# A fitted model's guesses for real and hypothetical materials (not calculations)

[ML-r2SCAN] BaSnS2 (Cmcm), neutral S vacancy, S-rich: defect formation enthalpy ΔHf = 2.64 eV
[ML-r2SCAN+U] triclinic Mn2GaOsO6 (#1): average electron effective mass = 3.1 m_e